ML estimates for known or invented materials:

According to ML-r²SCAN+U, Li2FeP4O12(001) in P-4m2, #115 (from the bulk band edges) has an ionization potential of 5.3 eV.